README: all listed values are machine-learned estimates of what the stated method would give and should not be cited as calculations or measurements. Some random noise has been added.

With ML-r²SCAN, the work of separation (relaxed separated slabs minus the joined interface, per unit area, with the impurity on its preferred side) for the interface between W(110) and TaN-terminated Ta2N(10-11) containing 2.8 hydrogen atoms per square nanometre (remark: not checked against measurements) is about 2.8 J m-2.
We report the ML-r²SCAN+rVV10 relaxed work of separation (cost per unit area of detaching the film, with the impurity on the more favourable face) for Pt(111) on corundum-type Al2O3(0001) with 10.2 carbon atoms per square nanometre between them (remark: this method failed a lab check: a work of adhesion's change between two substrates) as 0.7 J m-2.
Method: ML-r²SCAN; property: work of separation after relaxation; structure: the Os(0001)/Nb2O5(110) interface with nitrogen at an areal density of 6.8 nm^-2 (remark: not checked against measurements); value: 0.6 J m-2.
Q: What is the ML-r²SCAN relaxed work of separation (cost per unit area of detaching the film, with the impurity on the more favourable face) for an interface holding 7.2 atoms of chromium per square nanometre between In(101) and Al-terminated Ta2AlC(0001) (remark: not checked against measurements)? A: 2.1 J m-2.
The ML-r²SCAN+rVV10 result for the work of separation (relaxed separated slabs minus the joined interface, per unit area, with the impurity on its preferred side) of the Sb(0001)/NiSi(011) junction incorporating 0.83 ML of carbon (remark: this method has passed no lab check, and failed one on pairs that react) is about 0.83 J m-2.
Note on the Ag(111)/α-cristobalite-type SiO2(101) interface with 0.33 ML of hydrogen (remark: this method failed a lab check: a work of adhesion's change between two substrates): relaxed work of separation (cost per unit area of detaching the film, with the impurity on the more favourable face) with ML-r²SCAN+rVV10 is 0.5 J m-2.
The ML-r²SCAN result for the work of separation (relaxed, with the impurity staying on whichever surface gives the lower energy) of Sn(100) deposited over an amount of hydrogen equivalent to 1/2 ML on Hf-terminated SrHfO3(101) (remark: not checked against measurements) is about 0.09 J m-2.
The relaxed work of adhesion that ML-r²SCAN+rVV10 assigns to an overlayer of Ru(0001) on LiAlO2(100) with 1.4e15 hydrogen atoms per square centimetre at the buried interface (remark: this method failed a lab check: a work of adhesion's change between two substrates) is 0.5 J m-2.
Turning to the Pt(111)/α-cristobalite-type SiO2(001) stack with carbon impurities at 3.5e14 cm⁻² between the layers (remark: this method failed a lab check: a work of adhesion's change between two substrates), the ML-r²SCAN+rVV10 impurity-modified work of separation amounts to about 1.8 J m-2.
The ML-r²SCAN+rVV10 prediction for the work of separation (relaxed separated slabs minus the joined interface, per unit area, with the impurity on its preferred side) of an interface holding carbon at an areal density of 10.4 nm^-2 between CuAu(101) and Li3PO4(110) (remark: this method failed a lab check: a work of adhesion's change between two substrates) is 0.3 J m-2.
Next is Li3PO4(110) covered first with titanium at a dose of 6.9e14 cm^-2 and then with Sn(100) (remark: this method failed a lab check: a work of adhesion's change between two substrates), where ML-r²SCAN+rVV10 puts the relaxed separation work at 0.4 J m-2.
